Machine-learning estimates for known or invented materials (not calculations)

Calculations on β-Al0.75In0.25GaO3/β-Al0.5In0.25Ga1.25O3 on β-Al0.25In0.25Ga1.5O3(010) with an ML model of a dielectric-dependent hybrid + SOC (remark: this method failed a lab check) yield a band offset VBM(β-Al$_{0.75}$In$_{0.25}$GaO$_{3}$) − VBM(β-Al$_{0.5}$In$_{0.25}$Ga$_{1.25}$O$_{3}$) of -0.08 eV.
Calculations on NaNb0.75Sb0.25O3/Ba0.5Pb0.5Hf0.75Ti0.25O3 on PbSnO3(001) with an ML model of a dielectric-dependent hybrid + SOC (remark: this method failed a lab check) yield a band offset VBM(NaNb$_{0.75}$Sb$_{0.25}$O$_{3}$) − VBM(Ba$_{0.5}$Pb$_{0.5}$Hf$_{0.75}$Ti$_{0.25}$O$_{3}$) of -0.52 eV.